ML estimates for possibly hypothetical materials (not first-principles results).

Calculations on ZnPt (space group Pm3̄m, cubic) with ML-r2SCAN, quasi-harmonic to first order yield a direction-averaged linear expansion coefficient αL(300 K) computed with the r2SCAN functional of 12.5 10⁻⁶/K.
Calculations on Zn0.625Mg0.375S0.9375Te0.0625/In0.5Ga0.5As0.125P0.875 on GaAs(001) with ML-HSE06 with spin–orbit coupling (remark: this method failed a lab check) yield a hole barrier from Zn₀.₆₂₅Mg₀.₃₇₅S₀.₉₃₇₅Te₀.₀₆₂₅ into In₀.₅Ga₀.₅As₀.₁₂₅P₀.₈₇₅ of -0.93 eV.
Calculations on melt-quenched amorphous Si₀.₅₇Y₀.₂₃La₀.₂O₀.₉₆₈N₀.₅₄₅ with ML-r²SCAN (remark: a learned potential made the glass) yield a formation energy of -2.59 eV/atom.
Calculations on Pnma SrCaSn(001) on Pnma MoO3(100) with ML-r2SCAN+rVV10 with HSE06 band edges yield a hole barrier from SrCaSn into MoO₃ of 2.99 eV.
With ML-r²SCAN, we obtain for a dilute Y solute in Zr (space group P63/mmc) an enthalpy of dissolution of the solute from its elemental form of 0.35 eV.
With ML-r2SCAN with HSE06 band edges, we obtain for SrSi on GaSb(001) (remark: this method failed a lab check) an electron barrier height of 0.16 eV.
With ML-r²SCAN, we obtain for NdLa3S6 (space group P21/m) a static relative permittivity of 16.3.
With ML-r2SCAN+rVV10, we obtain for melt-quenched amorphous Bi₀.₆₁Al₀.₃₉O₀.₇₆₆N₀.₄₉ (remark: a learned potential made the glass) a formation energy of -1.51 eV/atom.
With ML-r2SCAN+rVV10 with HSE06 band edges, we obtain for SrAu₂O₄(100)/SnSe(010) (Cmcm) a hole barrier from SrAu₂O₄ into SnSe of -1.88 eV.
With an ML model of a dielectric-dependent hybrid with spin–orbit coupling, we obtain for a SrZrₓTi₁₋ₓO₃ (x = 0.5)/KTaₓNb₁₋ₓO₃ (x = 0.75) heterostructure, (001) orientation, at the in-plane lattice constant of SrZr₀.₅Hf₀.₅O₃ (remark: this method failed a lab check) an electron barrier from SrZr₀.₅Ti₀.₅O₃ into KTa₀.₇₅Nb₀.₂₅O₃ of -0.95 eV.
Calculations on Mo₂Bi₂O₉ (space group Pbcn, orthorhombic) (at 300 K) with ML-r²SCAN yield an isotope-pure lattice thermal conductivity (LTC) of 1.48 W/m-K.
With ML-RPBE, we obtain for the (0001) surface of Ti2AgC (space group P63/mmc) an energy of carbon adsorption with the revised Perdew–Burke–Ernzerhof (RPBE) functional of 1.44 eV.